Machine-learning estimates for known or invented materials.

β-(Al<sub>x</sub>Ga<sub>1−x</sub>)<sub>2</sub>O<sub>3</sub> (x = 0.375)/β-Al<sub>1.25</sub>In<sub>0.25</sub>Ga<sub>0.5</sub>O<sub>3</sub>, coherently strained to (−201)-oriented β-Ga<sub>2</sub>O<sub>3</sub> | an ML model of a dielectric-dependent hybrid+SOC (remark: this method failed a lab check) | electron barrier from β-Al<sub>0.75</sub>Ga<sub>1.25</sub>O<sub>3</sub> into β-Al<sub>1.25</sub>In<sub>0.25</sub>Ga<sub>0.5</sub>O<sub>3</sub>: 0.21 eV
BaAu4S3 in Cmcm, (010) surface | ML-r²SCAN | specific surface energy: 0.36 J/m2